{"compound": "Cs₂K₄Ti₂InSb₆", "space_group": "No. 4", "method": "ML-DFT (r2SCAN)", "estimated volume deformation potential of the minimum direct band gap [eV]": 0.07}
{"compound": "rhombohedral InSe(0001)/AlSb(110), lattice match 2", "method": "ML-r2SCAN+rVV10", "interfacial dipole [eV]": 0.06}
{"compound": "Hg₃MoSe₆", "space_group": "No. 148", "method": "ML-DFT (r2SCAN)", "abs(P(E_F)) [%]": 10.9}
{"compound": "Ca₈Rh₃Pt₂", "space_group": "No. 65", "method": "ML-DFT (r2SCAN)", "Im ε_inter at ħω = 1 eV": 32.3}
{"compound": "Fe2Pt5Au", "space_group": "Cmmm", "system": "neutral Fe vacancy", "method": "ML-DFT (r2SCAN)", "ΔM_tot per vacancy [μ_B]": 2.018}
{"compound": "ZrNi₆In₅", "space_group": "No. 65", "method": "ML-DFT (r2SCAN)", "reflectivity for light of wavelength 650 nm [%]": 52.1}
{"compound": "PdSnSe", "space_group": "Pc", "method": "ML-DFT (r2SCAN)", "maximum thickness-shear electromechanical coupling coefficient k² [%]": 0.6}
{"compound": "SnF₄", "space_group": "No. 65", "method": "ML-r2SCAN+rVV10 shifted to the HSE06 gap", "direct absorption edge (α = 1 μm⁻¹) [eV]": 6.05}
{"compound": "Mo₂₀FeSi₄₂", "space_group": "No. 71", "method": "ML-DFT (r2SCAN)", "bare intraband plasma frequency ħω_p [eV]": 1.99}
{"compound": "Ca₄CuC", "space_group": "No. 15", "method": "ML-DFT (r2SCAN)", "density of states at the Fermi level [per eV per atom]": 0.558}
{"compound": "La₂Ga₄AgAsPd₄", "space_group": "No. 160", "method": "ML-DFT (r2SCAN)", "elastic modulus c44 [GPa]": 28.2}
{"compound": "TlPbB₅O₉", "space_group": "No. 14", "method": "ML-DFT (r2SCAN)", "elastic modulus c33 [GPa]": 67}
{"compound": "SbPO₄", "space_group": "No. 11", "system": "point defect Te(Sb), defect formation energy minimized over growth conditions", "method": "ML-r2SCAN+rVV10 with HSE06 band edges", "remark": "further charges may be stable", "E_form at the VBM (q = +1) [eV]": -1.81}
{"compound": "Ge₃Sb₃O₄", "space_group": "No. 65", "method": "ML-DFT (r2SCAN)", "square root of the mean-square Fermi velocity [×10⁵ m/s]": 8.8}
{"compound": "amorphous Lu57Ag28Al15 oxide", "method": "ML-r2SCAN+rVV10", "remark": "a learned potential made the glass", "average cation coordination": 5.41}
{"compound": "TaNiB₃", "space_group": "No. 63", "method": "ML-DFT (r2SCAN)", "lowest volume plasmon energy E_p [eV]": 23.5}